These calculated values have been blurred a little, so none is exact

## alpha-aluminum oxide (space group No. 167), V_O-C_O complex
approximate HSE06 results
remark: C_O–v_O(+6) can rearrange into a lower defect; the host may rearrange around C_O–v_O(+6); C_O–v_O(+6) may not be converged; C_O–v_O(+5) can rearrange into a lower defect; C_O–v_O(+5) may not be converged
(5+/6+) charge transition level above the VBM: 1.06 eV

## monoclinic hafnia, N_i defect
approximate HSE06 results
remark: N_i can rearrange into a lower defect
(-/0) charge transition level above the VBM: 1.99 eV

## orthorhombic yttrium trifluoride (space group No. 62), Sb_i migration, orthorhombic, -1 charge state
approximate r2SCAN results
remark: The r2SCAN search in 64 sites also met a path whose top is at only about 0.5 eV; The lowest form's or the saddle's largest moves, in the smaller cell and then in HSE06, add up to over 0.8 Å, so HSE06's value is less sure
migration energy in the (0 1 0) plane: 1.04 eV

## monoclinic ZrO2 (space group P21/c), C on O's site next to Ga on Zr's site
approximate HSE06 results
(3-/+) charge transition level above the VBM: 2.97 eV

## zinc-blende Si0.5Ge0.5, V_Ge-Sn_Ge complex, ordered alloy
approximate HSE06 results
remark: Sn_Ge–v_Ge(-1) can rearrange into a lower defect; Sn_Ge(0) can rearrange into a lower defect; v_Ge(-1) can rearrange into a lower defect
binding energy of the complex ((Sn_Ge-V_Ge)^{-} formed from Sn_Ge^{0} + V_Ge^{-}, energy released on pairing): 0.34 eV

## beta-gallium(III) oxide, O_i-Zr_Ga complex
approximate HSE06 results
(-/+) charge transition level above the VBM: 2.18 eV

## monoclinic IGZO (space group No. 10), Al_Zn-Al_Zn complex, ordered alloy
approximate HSE06 results
binding energy of the complex (neutral defects, energy released on pairing): -0.68 eV

## zinc-blende ZnS (space group No. 216), V_Zn-V_S complex
approximate HSE06 results
remark: the host may rearrange around v_S–v_Zn(+2)
binding energy of the complex ((V_S-V_Zn)^{2+} formed from V_S^{2+} + V_Zn^{0}, energy released on pairing): 1.66 eV